# Machine-learning estimates for possibly hypothetical materials (not simulated directly)

We ran ML-r²SCAN on MnScLiS$_4$ [Imma, No. 74] (remark: without LO-TO splitting) and found that its top zone-centre optical mode is 389 1/cm.